Surrogate-model predictions

- wurtzite GaN, Be_Ga-Cu_i pair: ML-HSE06 binding energy associated with Be_Ga(-1) + Cu_i(+2) → Be_Ga–Cu_i(+1) 2.07 eV
- diamond (C), Cl_i-Fe_i complex: ML-estimated HSE06 (remark: shallow levels aren't counted) -1/-2 level relative to the VBM 5.21 eV
- wurtzite ZnO, nearest-neighbor pair of Sc in place of one Zn atom and an Ag atom occupying a Zn site: ML-estimated HSE06 association energy for Ag_Zn(-1) + Sc_Zn(+1) → Ag_Zn–Sc_Zn(0) 0.58 eV
- HfO2 (Pca21), Ru(i) in the +3 charge state, polar orthorhombic: estimated r2SCAN migration barrier 3.19 eV
- 4H-SiC, Pd_C-Ti_Si complex: ML-HSE06 (remark: shallow levels aren't counted) transition level above valence band (+1/0) 1.28 eV
- silicon, P_Si-Cr_i pair: ML-HSE06 (remark: shallow levels aren't counted) ε(+1/0) − E_V 1.11 eV
- wurtzite AlN (P63mc), nearest-neighbor pair of a hydrogen atom at an interstitial site and chlorine at a nitrogen site: surrogate HSE06 binding energy of the +1 complex 1.74 eV